Surrogate-model predictions

Q: What does ML-estimated r2SCAN+rVV10 give for the cubic BaF$_{2}$ (111)/hexagonal ZnS (10-10) [4H polytype] interface?
A: The work per unit area to separate the interface into two free surfaces is 0.4 J/m2.

Q: What does ML-estimated r2SCAN+rVV10 give for the bcc Ta (110)/cubic PbSe (100) interface (remark: this method failed a lab check: work of separation)?
A: The work per unit area to separate the interface into two free surfaces is 2.6 J/m2.